Q: What does ML-r2SCAN meta-GGA give for amorphous Zn66W30In4 oxide (remark: a learned potential made the glass)?
A: The static relative permittivity is 12.8.

Task: estimate the ML-r2SCAN meta-GGA result for amorphous Zn–Ga–Mg–O (19.9 at.% Zn, 19.4 at.% Ga, 5.9 at.% Mg and 54.9 at.% O) (remark: a learned potential made the glass).
Answer: static relative permittivity 11.6